- Fe$_3$Sb(001) slab [No. 59]: ML-r2SCAN meta-GGA surface energy 0.7 J/m^2
- LaNb$_7$Sn$_2$Sb$_8$Pt$_8$ [No. 15]: ML-HSEsol enthalpy of formation -0.7 eV atom⁻¹
- Ag$_2$ReF$_6$(0001) slab [No. 162]: ML-r2SCAN+rVV10 ionization potential 6.0 eV
- SrTiO$_3$–AgNbO$_3$ heterointerface grown on KTaO$_3$(001): an ML model of a dielectric-dependent hybrid + spin-orbit coupling (remark: this method failed a lab check) valence band offset E$_v$(first layer) − E$_v$(second layer) -0.5 eV
- SrNiF$_6$(10-10) with a BeS(110) overlayer: ML-r2SCAN+rVV10 with HSE06 band edges valence band offset E$_v$(film) − E$_v$(substrate) 2.7 eV
- LaS$_2$Br$_2$ [No. 12]: ML-r2SCAN meta-GGA average lattice thermal conductivity κ$_L$ at 300 K without isotope scattering (Boltzmann transport equation, r2SCAN) 1.3 W m-1 K-1
- Ru$_4$AlSi$_3$ [No. 123]: ML-r2SCAN meta-GGA modulus of rigidity 125 GPa
- VRu5O8 [F-43m], (211) surface: ML-r2SCAN+U surface energy 1.4 J/m^2
- CuCd(001) slab [No. 63]: ML-DFT (PBEsol) E$_{vac}$ − E$_F$ 4.3 eV
- Ac$_2$Cu$_{13}$NiO$_{11}$ [No. 12]: ML-HSE06 hybrid DFT electronic part of the relative permittivity (ε$_{el}$) 5.3
- MgHgSe$_2$ [No. 115], Sr$_\text{Mg}$: ML-r2SCAN+rVV10 with HSE06 band edges (remark: further charges may be stable) E(+1/0) - E$_{VBM}$ 0.1 eV
- ScNi2Ga on ZnSe(001): ML-r2SCAN with HSE06 band edges (remark: this method failed a lab check) Schottky barrier to the conduction band 0.6 eV
- Ge2In3Al3 [Pmmm], (011) surface: ML-r2SCAN meta-GGA E$_{vac}$ − E$_F$ 4.1 eV
- Sc$_3$InS$_6$ [No. 146]: ML-HSE06 with spin-orbit coupling estimated energy band gap 2.4 eV
- Sm$_3$ReO$_7$ [No. 38]: ML-r2SCAN meta-GGA (remark: without LO-TO splitting) highest optical phonon frequency at Γ 796 cm-1
- GeW$_2$O$_6$(001) slab [No. 14]: ML-r2SCAN meta-GGA E$_{vac}$ − E$_F$ 4.9 eV
- PbSnO$_3$–KTaO$_3$ heterointerface grown on La$_{0.5}$Bi$_{0.5}$ScO$_3$(001): an ML model of a dielectric-dependent hybrid + spin-orbit coupling (remark: this method failed a lab check) conduction band offset E$_c$(second layer) − E$_c$(first layer) 0.1 eV
- zirconium (Zr) [No. 191], dilute Cr solute: ML-r2SCAN meta-GGA E$_{sol}$ relative to the pure solute element 0.8 eV
- SrMg5Ir [Cmcm]: ML-r2SCAN meta-GGA bulk modulus 43 GPa
- Mn$_3$Pd$_{12}$Zn [No. 123], Mn and Pd on each other's sites, charge: 0: ML-r2SCAN meta-GGA total energy change on exchanging the positions of two nearby atoms 0.1 eV
- amorphous SiO$_2$/HfO$_2$ gate stack with 50% La–50% Sr oxide dipole layer: ML-r2SCAN meta-GGA (remark: a learned potential made the glass; this method failed a lab check; the HfO2 is largely crystalline) Vth change -0.96 V
- In$_3$SbTeSe$_2$ [No. 8]: ML-r2SCAN+rVV10 modulus of rigidity 15 GPa
- ZnCoNi4Pd2 [P3m1]: ML-r2SCAN meta-GGA estimated energy band gap 0.0 eV
- HgCoO2 [Pna21]: ML-r2SCAN+U estimated energy band gap 0.4 eV
- gadolinium orthoaluminate (GdAlO$_3$) [No. 62]: ML-HSE06, on the structure from r2SCAN electronic part of the relative permittivity (ε$_{el}$) 3.9
- CaFe$_4$Si$_2$ [No. 38]: ML-r2SCAN meta-GGA bulk modulus 109 GPa
- zinc silicon diphosphide (ZnSiP$_2$) [No. 122], Si$_\text{P}$: ML-r2SCAN with HSE06 band edges (remark: further charges may be stable) E(0/-1) - E$_{VBM}$ 0.7 eV
- TaAs$_2$(100) deposited on K$_2$SO$_4$(100), lattice match 3: ML-r2SCAN+rVV10 (remark: this method failed a lab check) work of separation 0.4 J/m^2
- Hf$_9$O$_8$ [No. 187]: ML-r2SCAN meta-GGA estimated energy band gap 0.0 eV
- ZnGa$_2$O$_4$(100) with a LaRh(010) overlayer: ML-r2SCAN+rVV10 with HSE06 band edges (remark: this method failed a lab check) Schottky barrier to the conduction band 0.5 eV
- Fd-3m Gd2Ti2O7(110) on R-3c Ba3W2O9(11-23): ML-r2SCAN+rVV10 with HSE06 band edges (remark: 4f levels left out) valence band offset E$_v$(film) − E$_v$(substrate) 0.1 eV
- Ca$_5$Mg$_3$(110) slab [No. 140]: ML-r2SCAN meta-GGA E$_{vac}$ − E$_F$ 3.0 eV